TiFeRuZn (I-4m2)
functional: ML-r2SCAN meta-GGA
least unscreened plasma energy over polarisations: 2.7 eV

CaHfO₇Pd₂ (No. 2)
functional: ML-r2SCAN + SOC
valence spin splitting coefficient α: 0.000 eV Å

AsGePd₂Sr (No. 107)
functional: ML-r2SCAN meta-GGA
rms Fermi velocity: 6.3 ×10⁵ m/s

CLa₂SnY (No. 123)
functional: ML-r2SCAN+rVV10
universal anisotropy index: 0.19

C4H3LiN2O2S (P2/c)
functional: ML-r2SCAN+rVV10 shifted to the HSE06 gap
predicted onset above band gap: 0.08 eV

AlKNa₂O₃ (No. 62), at T = 300 K
functional: ML-r2SCAN meta-GGA
lattice thermal conductivity in 100 nm grains: 1.7 W/(m K)

AlₓGa₁₋ₓAs (x = 0.3125)–Al₀.₈₁₂₅Ga₀.₁₈₇₅As₀.₅₆₂₅P₀.₄₃₇₅ heterointerface, pseudomorphic on Ge(110)
functional: ML-HSE06 + SOC
predicted second layer's gap: 2.0 eV

H₂₀N₄O₆Se₂Si₂₀ (No. 2)
functional: ML-r2SCAN+rVV10 shifted to the HSE06 gap
onset of direct absorption at 10 per μm: 4.0 eV

NiSi₄Zr₂ (No. 71)
functional: ML-r2SCAN meta-GGA
reflectance (450 nm): 49 %

Cr₄Fe₃Pt₁₉Sc₂ (No. 147)
functional: ML-r2SCAN meta-GGA
formation energy with spin-orbit coupling: -0.5 eV/atom

HfNi₂Si₂Y (No. 156)
functional: ML-r2SCAN meta-GGA
unscreened plasma energy of free electrons: 3.5 eV

GeLa₂S₅ (No. 14)
functional: ML-r2SCAN meta-GGA
electronic polarisability: 29 Å³ per formula unit